At the ML-r²SCAN+rVV10, against HSE06's band edges level, Li$_{i}$ in As$_{4}$CdSi$_{2}$Zn (I$\bar{4}$) shows a trap depth of the deepest defect level, relative to the nearest band edge of 0.16 eV.
According to ML-DFT (r2SCAN), Ca$_{2}$MgPt$_{2}$ (Immm) has a predicted band gap including spin-orbit coupling of 0.0 eV.
According to ML-r²SCAN shifted to the HSE06 gap, thallium manganese fluoride (R3c) has a real part of the refractive index for E ∥ c at 589 nm of 1.8.
According to ML-DD-r²SCANH with spin-orbit coupling, KO$_{6}$TeV (Pnma) has a DD-r²SCANH E$_{g}$(min. direct) − E$_{g}$(fundamental) of 0.02 eV.
According to ML-DFT (r2SCAN), Pd$_{6}$SnY$_{2}$ (P$\bar{3}$m1) has a T$_{D}$ of 202 K.
At the ML-DFT (r2SCAN) level, Au$_{2}$CuIr$_{2}$La (Cmmm) shows a mean ε2 over 800–2500 nm (interband only, no Drude term) of 40.
According to ML-DFT (r2SCAN), Dy$_{2}$InNi$_{2}$ (Cmmm) has a reflectivity (550 nm) of 53 %.
According to ML-DFT (r2SCAN), Fe$_{2}$GaNb$_{15}$Ru$_{12}$ (I$\bar{4}$m2) has a cohesive energy of 6.5 eV per atom.